At the ML-r²SCAN level, the (021) facet of orthorhombic SiBr4 (Pbcn, orthorhombic) shows a surface energy of 0.03 J/m2. According to ML-r²SCAN, the (11-20) facet of hexagonal Sc6Ba2Te9 (P-62m, hexagonal) has a surface energy of 0.49 J/m2.